Machine-learning estimates for possibly hypothetical materials (not first-principles results):

Crystal & Symmetry & Functional & Static permittivity \\
\hline
monoclinic C19H13ClO & Pc & ML-r2SCAN and r2SCAN+rVV10 & 3.95 \\
monoclinic SrMgZn6Se8 & P2_1 & ML-r2SCAN & 10.2 \\
LiAlO2 & R-3m & ML-r2SCAN & 10.8 \\
monoclinic Ca2MgFeSi4O12 & C2 & ML-r2SCAN+U and HSE06 & 8.6 \\
rhombohedral Bi4As3PSe2O10 & R3 & ML-r2SCAN+D4 & 18.3 \\
triclinic Ca2CoWO6 & P-1 & ML-r2SCAN+U and HSE06 & 20.4 \\
orthorhombic CdAlBiTe & Pca2_1 & ML-r2SCAN and r2SCAN+rVV10 & 13.6 \\
monoclinic BaP2O6 & C2/c & ML-r2SCAN & 7.1 \\
tetragonal Sr9Ge4O & I4/m & ML-r2SCAN & 33.7 \\
tetragonal KCd4(PO4)3 & I4_1md & ML-r2SCAN & 9.8 \\
KVTe2S7 & C2 & ML-r2SCAN+rVV10 and HSE06 & 17.4 \\
monoclinic Na3Sc(AlO3)2 & P2_1/c & ML-r2SCAN & 10.1 \\
tetragonal Tl2HgSnTe4 & I-42m & ML-r2SCAN & 34.9 \\
orthorhombic SrPbGeO4 & P2_12_12_1 & ML-r2SCAN & 15.9 \\
CaHI & P4/nmm & ML-r2SCAN & 8.5 \\
tetragonal CaBiSiS4 & P4/nnc & ML-r2SCAN & 15.6 \\
trigonal ZnPdTeO6 & P-31c & ML-r2SCAN & 12.8 \\
Co2ScO4 & P3m1 & ML-r2SCAN+U and HSE06 & 14.4 \\
monoclinic BeZnS2 & Cm & ML-r2SCAN & 8.0 \\
monoclinic ThZr3O8 & P2/c & ML-HSE06 & 23.3 \\
MgCdFe4O8 & F-43m & ML-r2SCAN, with HSE06's ε∞ & 15.2 \\
Ti2VO2(PO4)2 & P21/c & ML-r2SCAN+U and HSE06 & 11.4 \\
monoclinic La2MgMnO6 & C2/m & ML-r2SCAN+U and HSE06 & 24.8 \\
triclinic C10H11N3OS & P-1 & ML-r2SCAN and r2SCAN+rVV10 & 4.17 \\
orthorhombic Ra3BP3O12 & Ibca & ML-r2SCAN & 9.3 \\
orthorhombic PtSe2 & I2_12_12_1 & ML-HSE06+D3 & 14.3 \\
monoclinic Sr2RuO5 & C2/m & ML-PBEsol+U & 13.9 \\
monoclinic Sc3Al12SbSe24 & C2/c & ML-HSEsol & 11.5 \\
Cr3GeSbP4O19 & P1 & ML-r2SCAN+U, with HSE06's ε∞ & 8.1 \\
BiNbO4 & I41/a & ML-r2SCAN & 59.5 \\
rhombohedral BaSb2Se4 & R-3m & ML-r2SCAN and r2SCAN+rVV10 & 74 \\
rhombohedral Na4TaNb3O12 & R3 & ML-HSE06 & 38.5 \\